ML estimates for possibly hypothetical materials (not calculations)

When Si₀.₁₂₅Ge₀.₈₇₅/Si₀.₄₀₆₂₅Ge₀.₅₃₁₂₅Sn₀.₀₆₂₅ on a (001) Si₀.₅Ge₀.₅ substrate is calculated with ML-HSE06 + SOC (remark: this method failed a lab check), the hole barrier from the first layer into the second is 0.14 eV.